Q: What does ML-r²SCAN give for the monoclinic Sc5Y15Tb4N20 (0 1 0) surface [Pm]?
A: The work function is 2.36 eV.

Task: estimate the ML-r²SCAN result for YGa2 on SiGe(001).
Answer: specific interface energy γ_i 0.49 J m⁻²

Task: estimate the ML-r²SCAN+rVV10 with HSE06 band edges result for Pnma CaTiO3(001) on F-43m InAs(110).
Answer: band offset VBM(CaTiO3) − VBM(InAs) -3.20 eV

Task: estimate the ML-r²SCAN result for orthorhombic Cu3ZnLa2Ca2 [Ama2].
Answer: ω_p 2.68 eV

Task: estimate the ML-r²SCAN+rVV10 with HSE06 band edges result for the tetragonal WSi2 (101)/orthorhombic CaCl2 (010) interface (remark: this method failed a lab check).
Answer: electron injection barrier 3.31 eV

Task: estimate the ML-RPBE result for the tetragonal Au3PdMo7V (0 0 1) surface [P4_2mc].
Answer: DFT (RPBE) adsorption energy for H* -0.02 eV

Task: estimate the ML-r²SCAN+rVV10 result for Al2O3-La2O3-ZrO2 glass (30.6 mol% La2O3 and 19.8 mol% ZrO2, balance Al2O3) (remark: a learned potential made the glass).
Answer: Young's modulus (Y) 105 GPa

Q: What does ML-r²SCAN+rVV10 give for trigonal Ti2O (01-11)/rhombohedral RbLuS2 (0001) (remark: this method failed a lab check)?
A: The work of separation W_sep is 0.27 J m⁻².

Q: What does ML-r²SCAN give for cubic In2AcCa [Fm-3m]?
A: The shear modulus is 20.2 GPa.

Q: What does ML-r²SCAN+rVV10 with HSE06 band edges give for P63/mmc Zr(0001) on P212121 ZnO2H2(001) (remark: this method failed a lab check)?
A: The electron injection barrier is 0.75 eV.

Task: estimate the ML-r²SCAN+rVV10 result for tetragonal AgIn5Se8 (001)/hexagonal CdS (10-10) (remark: this method failed a lab check).
Answer: work of separation W_sep 0.45 J m⁻²

Task: estimate the ML-r²SCAN result for the Si (001)/Sc3CoC4 interface, with interfacial Ga.
Answer: specific interface energy γ_i 0.36 J m⁻²